Formula  Theory  Remark  Result
crystalline Mo3AlC4 on amorphous ZrO2 with 2 O/nm² between them  ML-DFT-r2SCAN  a learned potential made the glass; this method failed a lab check  effective work function 3.91 eV
gold(I) bromide (001)/magnesium antimonate (100) stack  ML-r2SCAN+rVV10 with HSE06 band edges  -  valence offset (film less substrate) 3.13 eV